crystal	space group	case	method	remark	result
Si2GeP	Cc, No. 9	-	ML-r²SCAN+rVV10	-	bulk modulus K 77 GPa
BaSrSc4O8	P21	interstitial O	ML-HSE06	further charges may be stable	(+1/0) level relative to the valence band maximum 0.6 eV
HfNb4Au	P21/m	-	ML-r2SCAN	-	predicted band gap 0.0 eV
In0.0625Al0.125Ga0.8125As/Al0.9375Ga0.0625As on a (001) GaAs substrate	-	-	ML-HSE06 with spin–orbit coupling	this method failed a lab check	conduction-band edge of Al0.9375Ga0.0625As above that of In0.0625Al0.125Ga0.8125As 0.1 eV